GaHO2 (Cmc2_1, orthorhombic) by ML-r²SCAN and r²SCAN+rVV10 => largest ωLO among the polar modes 3251 cm^-1
AlLiOS (Cc, monoclinic) by ML-r²SCAN + spin-orbit coupling => CB spin splitting 0.0 meV
Mg12Rh15TiZr2 (P-1, triclinic) by ML-DFT (r2SCAN) => reflectivity at 450 nm 49.8 %
amorphous 32.6Ta2O5·31.2ZrO2·27TiO2·9.2Sc2O3 by ML-r²SCAN+rVV10 (remark: a learned potential made the glass) => average bond distance 2.024 Å